Q: What does ML-DFT (r2SCAN) give for SrHf₆Ge₄SeO₂₄ (#14)?
A: The formation energy is -2.7 eV per atom.

Q: What does ML-r²SCAN with HSE06 band edges give for H in an interstitial position (Hᵢ) in trirutile ZnSb₂O₆ (remark: further charges may be stable)?
A: The (+1/0) charge transition level above the VBM is 2.7 eV.

Q: What does ML-r²SCAN+U give for H₂NiSn₃O₈ (#166)?
A: The electron band mass is 0.3 m_0.

Task: estimate the ML-DFT (r2SCAN) result for the (01-12) surface plane of TaV₂ (#164).
Answer: E_surf 2.7 J m-2

Task: estimate the ML-DFT (r2SCAN) result for CaBe (C2/m).
Answer: ρ(300 K) 18 uOhm cm

Q: What does ML-DFT (r2SCAN) give for Sc₂Zn₃Co₃Rh₂Au₂ (#147)?
A: The estimated VBM–CBM gap is 0.0 eV.

Task: estimate the ML-r²SCAN+rVV10 with HSE06 band edges result for Ir(111) on MoO3(100) (molybdite structure).
Answer: Ec − EF at the interface 0.4 eV

Task: estimate the ML-r²SCAN with HSE06 band edges result for a Cu-site vacancy (v_Cu) in CuBaVO₄ (#63) (remark: further charges may be stable).
Answer: (0/-1) charge transition level above the VBM 0.6 eV